Estimates for ideal, clean interfaces

ML-predicted r2SCAN+rVV10 predicts that I4/mmm TiH2(101) on P42/mnm MnO2(101) (remark: this method failed a lab check: work of separation) has a work of separation of 2.9 J/m².
ML-predicted r2SCAN+rVV10 predicts that RbHoO2 (10-11) [R-3m] grown on BeTe (110) [F-43m] has a work of separation of 0.7 J/m².
ML-predicted r2SCAN+rVV10 predicts that NbN (10-11) [P-6m2] grown on FeCo (110) [Pm-3m] has a work of separation of 4 J/m².
ML-predicted r2SCAN+rVV10 predicts that Sc4C3 (100) [I-43d] grown on HfZrO4 (001) [P21] [ferroelectric hafnia (100)] has a work of separation of 2 J/m².
ML-predicted r2SCAN+rVV10 predicts that NbAs (001) [I41md] grown on TiAl (001) [P4/mmm] has a work of separation of 4.2 J/m².
ML-predicted r2SCAN+rVV10 gives the La (111)–VN (001) (rock salt structure) interface (remark: this method has passed no lab check, and failed one on pairs that react) a work of separation of 2.2 J/m².
ML-predicted r2SCAN+rVV10 gives Pm-3m BaSnO3(100) on R-3m RbLuSe2(0001) a work of separation of 0.8 J/m².
ML-predicted r2SCAN+rVV10 gives ZrTe2 (0001) [P-3m1] grown on Ti3Se4 (10-10) [P63/m] a work of separation of 0.9 J/m².
ML-predicted r2SCAN+rVV10 predicts that P4/mmm FePd(101) on R-3c LaAlO3(0001) (remark: this method failed a lab check: work of separation) has a work of separation of 1.1 J/m².
ML-predicted r2SCAN+rVV10 predicts that I41md TaAs(001) on Fd-3m Gd2Ti2O7(110) (remark: this method failed a lab check: work of separation) has a work of separation of 1.3 J/m².
ML-predicted r2SCAN+rVV10 gives HfZrO4 (001) [P21] [ferroelectric hafnia (100)] grown on SnTe (100) [Fm-3m] a work of separation of 0.5 J/m².
ML-predicted r2SCAN+rVV10 gives Al (111) [Fm-3m] grown on CaB2O4 (001) [Pbcn] (remark: this method failed a lab check: work of separation) a work of separation of 0.6 J/m².
ML-predicted r2SCAN+rVV10 predicts that Nb2GaC (0001) [P63/mmc] grown on NiAs (10-11) [P63/mmc] has a work of separation of 4.2 J/m².
ML-predicted r2SCAN+rVV10 predicts that RhTe (10-11) [P63/mmc] grown on ScSe (100) [Fm-3m] has a work of separation of 1.8 J/m².
ML-predicted r2SCAN+rVV10 predicts that Pt3Ge (211) [I4/mcm] grown on Fe4N (111) [Pm-3m] has a work of separation of 4.3 J/m².
ML-predicted r2SCAN+rVV10 predicts that Ta2N (10-10) [P-31m] grown on Ti (10-11) [P63/mmc] has a work of separation of 4.9 J/m².